# A fitted model's guesses (not calculations)

| Crystal | Method | Remark | Result |
|---|---|---|---|
| aluminum hafnium zirconium oxide glass (Al0.44Hf0.44Zr0.12O1.78) | ML-r2SCAN+rVV10 | a learned potential made the glass | formation energy per atom (E_form) -3.52 eV atom⁻¹ |
| Sn-Se-As glass (42 at.% Se and 12 at.% As, balance Sn) | ML-r2SCAN+rVV10 | a learned potential made the glass | mass per unit volume 5.46 g/cm^3 |